* Zn3Sr4Si3O12Se [#218]: ML-r2SCAN+U and HSE06 highest figure of merit for piezoelectric energy harvesting 1.11 GPa
* ReTeSe [#216]: ML-r²SCAN highest figure of merit for piezoelectric energy harvesting 0.10 GPa
* Mg8Mn2Zn3Se12O [#160]: ML-r²SCAN highest figure of merit for piezoelectric energy harvesting 0.62 GPa
* La2Cu2O2TeS [P4mm]: ML-r²SCAN highest figure of merit for piezoelectric energy harvesting 0.05 GPa
* Mg3Lu6O11F2 [P21]: ML-r²SCAN highest figure of merit for piezoelectric energy harvesting 0.65 GPa
* Sc11Y5O24 [C2]: ML-r²SCAN highest figure of merit for piezoelectric energy harvesting 0.00 GPa
* BaTe4PbO15 [#188]: ML-r²SCAN highest figure of merit for piezoelectric energy harvesting 0.44 GPa
* titanium palladium bismuth antimonide Ti3Pd4Bi2Sb2 [#121]: ML-r²SCAN highest figure of merit for piezoelectric energy harvesting 0.30 GPa
* lanthanum copper tin sulfide La3CuSnS7 [#173]: ML-r²SCAN highest figure of merit for piezoelectric energy harvesting 10.16 GPa
* Ra2Sr2PrTi4AsO15 [P-4]: ML-r²SCAN highest figure of merit for piezoelectric energy harvesting 5.99 GPa
* yttrium scandium aluminum oxide Y7ScAl6O21 [#146]: ML-r²SCAN highest figure of merit for piezoelectric energy harvesting 4.48 GPa
* BaSnN2 [Cmm2]: ML-r²SCAN highest figure of merit for piezoelectric energy harvesting 11.56 GPa